A fitted model's guesses for materials that may not exist (not simulated directly).

| formula | space group | method | largest energy harvesting figure of merit e_31,f²/ε [GPa] |
|---|---|---|---|
| AlSbTeO6 | P42nm | ML-r2SCAN+U and HSE06 | 0.7 |